Estimates for ideal, clean interfaces

surrogate r²SCAN+rVV10 run on Zr3Te(110)/Cu3Al(021) interface finished: work of separation = 3.28 J/m²
surrogate r²SCAN+rVV10 run on Cu(111)/RbHoSe2(0001) interface (remark: this method failed a lab check: work of separation) finished: work of separation = 0.34 J/m²
surrogate r²SCAN+rVV10 run on MgAl2C2(10-11)/GaP(110) interface finished: work of separation = 0.78 J/m²
surrogate r²SCAN+rVV10 run on Ni3Ge(111)/Ta(110) interface finished: work of separation = 4.81 J/m²
surrogate r²SCAN+rVV10 run on TaGe2(10-11)/BaO(100) interface (remark: this method failed a lab check: work of separation) finished: work of separation = 0.86 J/m²
surrogate r²SCAN+rVV10 run on P4/mbm Hf3Si2(100) on Pm-3m ScAl3(100) finished: work of separation = 3.06 J/m²
surrogate r²SCAN+rVV10 run on Pnma SrNbO3(010) on Im-3m Cr(100) finished: work of separation = 3.62 J/m²
surrogate r²SCAN+rVV10 run on LuPO4(100)/TiO2(100) (P42/mnm) interface finished: work of separation = 0.46 J/m²